ML-r2SCAN meta-GGA gives a (001) slab of Hf-Ta-Ga compound HfTaGa₈ in P4/nmm a work function of 4.35 eV.
ML-r2SCAN meta-GGA predicts that the (101) surface of IrNi in P4/nmm has a work function of 4.99 eV.
ML-r2SCAN meta-GGA gives the (101) surface of LaMg3Ni2 in C2/m a work function of 3.29 eV.
ML-r2SCAN meta-GGA gives a (112̄2) slab of Ca-Ag compound CaAg₂ in P6/mmm a work function of 3.23 eV.
ML-r2SCAN meta-GGA gives a (211) slab of Th-Zn compound Th₂Zn in I4/mcm a work function of 3.44 eV.
ML-r2SCAN+rVV10 gives a (213̄0) slab of Ba₇As₃ (barium arsenide) in P6₃mc a work function of 2.28 eV.
ML-r2SCAN meta-GGA gives a (010) slab of NaTi₂S₃ (sodium titanium sulfide) in Immm a work function of 3.45 eV.
ML-r2SCAN meta-GGA predicts that a (310) slab of BaTaO₃ (barium tantalum oxide) in Pm3̄m has a work function of 2.31 eV.
ML-r2SCAN meta-GGA predicts that the (101) surface of IrNb in Pm-3m has a work function of 4.20 eV.
ML-r2SCAN meta-GGA predicts that a (100) slab of Hf₆Zn₆O (hafnium zinc oxide) in Fd3̄m has a work function of 3.83 eV.
ML-r2SCAN meta-GGA predicts that the (10-11) surface of Pt3B2 in R32 has a work function of 5.18 eV.
ML-r2SCAN meta-GGA gives the (310) surface of Cr2MoPd3Pt6 in Cc a work function of 4.99 eV.
ML-DFT (PBEsol) predicts that a (105) slab of YIr₂Ge₂ (yttrium iridium germanide) in I4/mmm has a work function of 4.11 eV.
ML-r2SCAN meta-GGA gives a (104) slab of Y-Ca-Pb compound YCaPb₆ in P4/mmm a work function of 3.72 eV.
ML-r2SCAN meta-GGA predicts that the Ti₄SiC₂(023) surface in Cmcm has a work function of 3.69 eV.
ML-r2SCAN meta-GGA predicts that a (111) slab of Sc-Co-Cu compound Sc₆Co₅Cu in Pmmm has a work function of 3.42 eV.